Surrogate-model predictions

surrogate HSE06 gives In on Hf's site next to a vacancy of Hf in monoclinic HfO2 (remark: shallow levels aren't counted) a ε(0/-1) − E_V of 1.14 eV.

ML-predicted HSE06 predicts that Si-site B complexed with C-site vanadium in 4H-SiC has a pair binding energy (energy released on pairing) for (B_{Si}–vanadium_{C})¹⁺ from B_{Si}⁰ + vanadium_{C}¹⁺ of 2.36 eV.